A fitted model's guesses for known or invented materials:

triclinic Co4F21Pd3 (space group P1, No. 1) | ML-r2SCAN+U | bulk modulus B: 40.8 GPa
rosiaite-type CoGeO6Te | ML-r2SCAN+U (remark: without LO-TO splitting) | top zone-centre optical mode: 715 cm^-1
orthorhombic Ag3Au2Cu3Ir2 (space group I222, No. 23), (010) surface plane | ML-r2SCAN meta-GGA | surface energy per unit area: 1.14 J m-2
tetragonal Hf2PdZr (space group P4/mmm, No. 123) | ML-r2SCAN meta-GGA | estimated band gap: 0.00 eV
monoclinic F2Ho3LiO8Si2 (space group C2/c, No. 15) | ML-r2SCAN meta-GGA (remark: without LO-TO splitting) | top zone-centre optical mode: 1026 cm^-1
tetragonal GaGe4RbSe10 (space group I-4, No. 82) | ML-r2SCAN+rVV10 | formation energy: -0.49 eV atom⁻¹
KTaO3/PbSnO3 interface, coherently strained to (001)-oriented KNbO3 | an ML model of a dielectric-dependent hybrid + SOC (remark: this method failed a lab check) | conduction band step from KTaO3 to PbSnO3: -0.01 eV
rhombohedral Al4IKO12Sr3 (space group R-3, No. 148) | ML-HSE06 hybrid DFT | ε_inf: 2.95
rhombohedral Li2MoO6Ti (space group R3, No. 146), (01-12) surface plane | ML-r2SCAN meta-GGA | surface energy per unit area: 0.85 J m-2
orthorhombic CoO6Pt2Zn (space group Cmm2, No. 35) | ML-HSE06, on the structure from r2SCAN+U | ε_inf: 6.47
rhombohedral InLa2Mg16 (space group R3m, No. 160) | ML-r2SCAN meta-GGA | estimated band gap: 0.00 eV
ZrSiO4(100) (I4_1/amd)/MgSe2(100) (Pa-3) interface | ML-r2SCAN+rVV10 with HSE06 band edges | valence band step from MgSe2 to ZrSiO4: -3.51 eV